Estimated by a model fitted to DFT

MoS2 (P63/mmc), Ta atom at an interstitial site with charge +2, bulk 2H by ML-estimated HSE06 => migration energy 1.65 eV
wurtzite GaN, O interstitial with one Li atom in place of a host Ga atom as its nearest neighbour by ML-HSE06 (remark: shallow levels aren't counted) => transition level above valence band (+2/+1) 0.02 eV
GaP (F-43m), migration of interstitial As, zinc-blende, charge -1 by surrogate HSE06 => migration barrier 0.93 eV
4H-SiC, Cl in place of one C atom next to substitutional Se on the C sublattice by estimated HSE06 => binding energy of the complex formed via Cl_C(-1) + Se_C(0) → Cl_C–Se_C(-1) 0.46 eV
tetragonal SrTiO3 (I4/mcm), Si-on-Sr substitution and the Ge-on-Ti substitution on neighbouring sites by surrogate HSE06 => Fermi-level-dependent binding energy at mid-gap 0.04 eV
SiGe, ordered as zinc blende (the real alloy is random), nearest-neighbor pair of N at a Ge site and a C atom occupying a Si site by surrogate HSE06 => defect-pair binding energy for C_Si(0) + N_Ge(-1) → C_Si–N_Ge(-1) 0.49 eV
alpha-quartz SiO2, F_O-S_O complex by surrogate HSE06 => Fermi-level-dependent binding energy at mid-gap 0.59 eV
monoclinic ZrO2, Re at a Zr site beside a Mg atom occupying a Zr site by ML-HSE06 => stabilization energy of the pair in Mg_Zr(-2) + Re_Zr(+1) → Mg_Zr–Re_Zr(-1) 0.56 eV
beta-Ga2O3 (C2/m), extra Cr atom between lattice sites and Mn at a site normally held by Ga side by side by ML-HSE06 => equilibrium binding energy at the conduction band's bottom 0.53 eV
silicon, 1NN complex of the F-on-Si substitution with the Ag_Si substitutional defect by estimated HSE06 => binding energy for E_F pinned at mid-gap 2.78 eV
zircon-type HfSiO4, nearest-neighbor pair of a Ti_Hf substitution and Cd in place of one Si atom by ML-estimated HSE06 => binding energy (attraction positive) for Cd_Si(0) + Ti_Hf(0) → Cd_Si–Ti_Hf(0) 0.68 eV
tungstenite (WS2) (P63/mmc), nearest-neighbor pair of interstitial N and Ag on the W site by ML-predicted HSE06 => charge-conserving binding energy for Ag_W(-2) + N_i(0) → Ag_W–N_i(-2) 1.12 eV
Hf0.5Zr0.5O2 in hafnia's polar orthorhombic form, with Hf and Zr in alternate (001) planes, Br on O's site next to C on Hf's site by ML-HSE06 => binding energy of the complex formed via Br_O(+1) + C_Hf(0) → Br_O–C_Hf(+1) 1.87 eV
tetragonal GeO2, complex of a Ti_Ge substitution and the Ge vacancy by estimated HSE06 (remark: shallow levels aren't counted) => transition level above valence band (-3/-4) 2.03 eV
polar orthorhombic HfO2 (Pca21), W substituting for Hf adjacent to the Sc_Hf substitutional defect by estimated HSE06 => binding energy associated with Sc_Hf(0) + W_Hf(+2) → Sc_Hf–W_Hf(+2) 0.18 eV
ZrSiO4 (I41/amd), +1 state of Ga interstitial, zircon-type by ML-estimated r2SCAN => diffusion barrier 0.19 eV
MgO (Fm-3m), Na on Mg's site next to Sn on Mg's site by ML-estimated HSE06 => reaction energy gain for Na_Mg(-1) + Sn_Mg(0) → Na_Mg–Sn_Mg(-1) 0.1 eV
CuAu-I ordered InGaAs2, La at a site normally held by In immediately neighbouring Ta substituting for In, an ordered alloy by ML-HSE06 (remark: shallow levels aren't counted) => ε(+1/0) above the valence band maximum 0.59 eV
ZnO (P63mc), Te migration by the vacancy mechanism, wurtzite, on O's site, paired with a vacancy of O, charge 0 by ML-HSE06 => diffusion barrier 3.1 eV
α-Al2O3, complex of P at an O site and interstitial C by ML-HSE06 => binding energy for all-neutral constituents 2.7 eV
cubic CeO2, C_Ce-Cd_Ce complex by ML-predicted HSE06 (remark: shallow levels aren't counted) => (+3/+2) level measured from the valence band maximum 0.37 eV
ZnTe, interstitial Ga carrying total charge +3, zinc-blende by ML-predicted r2SCAN => migration barrier 1 eV
diamond, W on the C sublattice in the first coordination shell of the N_C substitutional defect by ML-predicted HSE06 (remark: shallow levels aren't counted) => ε(+2/+1) measured down from the conduction band edge 4.31 eV
TiO2, As in interstitial configuration [+3], rutile by estimated r2SCAN => migration barrier 1.41 eV
cubic BN, extra, interstitial chlorine atom beside fluorine substituting for nitrogen by ML-HSE06 (remark: shallow levels aren't counted) => distance of the 0/-1 level below the conduction band 0.93 eV
wurtzite AlN, interstitial Li atom and the Fe-on-Al substitution side by side by estimated HSE06 => fixed-charge binding energy (q = 0) 1.08 eV
fluorite CaF2, first-neighbour pair formed by Mo on the Ca sublattice and the Co_i defect by ML-predicted HSE06 => binding energy (positive if they attract) (Mo_Ca(-1) + Co_i(0) → Mo_Ca–Co_i(-1)) 1.47 eV
SnO2 (P42/mnm), interstitial Mo atoms with charge +2, rutile by ML-predicted r2SCAN => activation energy for migration 1.22 eV
rhombohedral LaAlO3 (R-3c), nearest-neighbor pair of a tin atom occupying a lanthanum site and boron on the lanthanum site by ML-HSE06 (remark: shallow levels aren't counted) => transition level above valence band (+1/-1) 3.7 eV
crystalline InGaZnO4, with Ga and Zn ordered in rows, B at an In site next to a Cd atom occupying an In site by ML-HSE06 => binding energy of the -1 complex 0.17 eV
wurtzite BeO, complex of Mg substituting for Be and a N interstitial by ML-estimated HSE06 => binding energy (positive if they attract) (Mg_Be(0) + N_i(-1) → Mg_Be–N_i(-1)) 0.54 eV
BAs (F-43m), Ag interstitial [0], zinc-blende by estimated r2SCAN => long-range migration barrier 1.04 eV